Machine-learning estimates, not calculations

Q: What does estimated HSE06 give for a complex of N on the O site and a W_Zr substitution in monoclinic ZrO2?
A: The binding energy (positive if they attract) (between neutral defects) is 2.73 eV.

Task: estimate the surrogate HSE06 result for an interstitial Li atom paired with the C interstitial at nearest-neighbour distance in cuprite (Cu2O).
Answer: charge-conserving binding energy for C_i(0) + Li_i(+1) → C_i–Li_i(+1) 0.58 eV

Q: What does surrogate HSE06 give for Y substituting for Hf with S occupying one O site as its nearest neighbour in baddeleyite-type HfO2 (remark: shallow levels aren't counted)?
A: The transition level above valence band (-1/-2) is 5.67 eV.

Task: estimate the surrogate r2SCAN result for Co in interstitial configuration with charge +2 in wurtzite AlN.
Answer: energy barrier for diffusion (excluding formation) 1.59 eV

Q: What does estimated HSE06 give for the F interstitial with the Mo_La substitutional defect as its nearest neighbour in hexagonal La2O3?
A: The fixed-charge binding energy (q = +2) is 0.78 eV.

Q: What does ML-estimated HSE06 give for a complex of a Ti_Ga substitution and a gallium atom at an interstitial site in cubic GaAs (remark: shallow levels aren't counted)?
A: The CBM-referenced depth of ε(+2/+1) is 0.92 eV.

Q: What does surrogate HSE06 give for one Cl atom in an interstitial position adjacent to a single Ge vacancy in diamond-cubic Ge [Fd-3m]?
A: The fixed-charge binding energy (q = -2) is 2.23 eV.

Q: What does surrogate HSE06 give for Mn on the Y sublattice paired with S substituting for O at nearest-neighbour distance in C-type Y2O3 (remark: shallow levels aren't counted)?
A: The E_C − ε(0/-1) is 2.95 eV.